Machine-learning estimates, not calculations

1. c-BAs, As on B's site next to interstitial Cu: ML-predicted HSE06 (remark: shallow levels aren't counted) transition level below conduction band (+3/+2) 1.66 eV
2. cubic CdTe, F_Te-N_i pair: ML-predicted HSE06 (remark: shallow levels aren't counted) transition level below conduction band (+2/+1) 1.43 eV
3. monoclinic HfO2, N_O-Co_i pair: estimated HSE06 (remark: shallow levels aren't counted) CBM-referenced depth of ε(+4/+2) 4.7 eV
4. bulk 2H-WS2, complex of the F_i defect and the Ge_W substitutional defect at nearest-neighbour separation: estimated HSE06 (remark: shallow levels aren't counted) transition level below conduction band (-2/-3) 0.37 eV
5. Si-I, Ba_Si-Li_i complex: ML-HSE06 (remark: shallow levels aren't counted) depth of the 0/-1 level below the CBM 0.41 eV
6. α-quartz SiO2 (P3221), N on O's site next to interstitial vanadium (V, which isn't a vacancy): surrogate HSE06 hybrid DFT (remark: shallow levels aren't counted) (+/0) thermodynamic transition level below the conduction band edge 3.1 eV
7. wurtzite GaN (P63mc), nearest-neighbour pair of the C_i defect and the O_N substitutional defect: ML-HSE06 (remark: shallow levels aren't counted) transition level below conduction band (+1/0) 1.11 eV
8. 4H-SiC, Cu interstitial paired with S occupying one C site at nearest-neighbour distance: ML-predicted HSE06 (remark: shallow levels aren't counted) distance of the +1/0 level below the conduction band 0.22 eV
9. cubic GaP, antimony atom occupying a gallium site paired with substitutional zinc on the gallium sublattice: estimated HSE06 (remark: shallow levels aren't counted) ε(+1/-1) measured down from the conduction band edge 0.64 eV
10. bulk 2H-MoS2, first-neighbour pair formed by substitutional Li on the Mo site and a single Cl atom replacing S: estimated HSE06 (remark: shallow levels aren't counted) energy of the 0/-1 transition below the conduction band bottom 1.11 eV
11. monoclinic ZrO2 (P21/c), single K interstitial directly beside the O interstitial: ML-predicted HSE06 (remark: shallow levels aren't counted) +1/-1 thermodynamic level below the CBM 3.04 eV
12. c-In2O3, Ag at a site normally held by In adjacent to Ca substituting for In: ML-HSE06 (remark: shallow levels aren't counted) -1/-2 level below the conduction band minimum 0.9 eV
13. beta-Si3N4, Ge_Si substitution next to zirconium substituting for silicon: estimated HSE06 (remark: shallow levels aren't counted) charge transition level (0/-2) below the conduction band minimum 1.39 eV
14. zinc-blende ZnS, nearest-neighbor pair of iron in place of one zinc atom and aluminum at a zinc site: ML-HSE06 (remark: shallow levels aren't counted) transition level below conduction band (+2/+1) 3.21 eV
15. zinc-blende GaAs, Cr_i interstitial beside substitutional Cl on the As sublattice: estimated HSE06 (remark: shallow levels aren't counted) charge transition level (+1/0) below the conduction band minimum 0.47 eV
16. B1 MgO, substitutional S on the O sublattice paired with interstitial F: ML-HSE06 (remark: shallow levels aren't counted) charge transition level (+1/-1) below the conduction band minimum 4.7 eV
17. zircon (ZrSiO4), F_i defect and substitutional F on the O site on neighbouring sites: ML-HSE06 (remark: shallow levels aren't counted) +2/+1 thermodynamic level below the CBM 6.22 eV
18. Hf0.5Zr0.5O2 in hafnia's polar orthorhombic form, with Hf and Zr in alternate (001) planes, nearest-neighbour pair of a single Cu atom replacing Hf and In on the Zr sublattice: ML-predicted HSE06 (remark: shallow levels aren't counted) -3/-4 thermodynamic level below the CBM 2.53 eV
19. rutile SnO2 (P42/mnm), Si on O's site next to interstitial Li: ML-predicted HSE06 (remark: shallow levels aren't counted) charge transition level (+7/+5) below the conduction band minimum 1.97 eV
20. Si2N2O (Cmc21), Li on the Si sublattice paired with F at a site normally held by N at nearest-neighbour distance: ML-estimated HSE06 (remark: shallow levels aren't counted) transition level below conduction band (+2/+1) 6.54 eV
21. cubic ZnTe, Sn_Zn-V_Te pair: ML-predicted HSE06 (remark: shallow levels aren't counted) CBM-referenced depth of ε(+2/0) 1.23 eV
22. wurtzite ZnO, single Nb atom replacing Zn in the first coordination shell of the K interstitial: surrogate HSE06 (remark: shallow levels aren't counted) transition level below conduction band (+4/+3) 1.39 eV
23. monoclinic Ga2O3, C_Ga-H_i pair: surrogate HSE06 (remark: shallow levels aren't counted) CBM-referenced depth of ε(+2/0) 0.51 eV
24. bixbyite Y2O3, C_Y-Si_Y complex: estimated HSE06 (remark: shallow levels aren't counted) 0/-2 transition level relative to the CBM (downward) 1.19 eV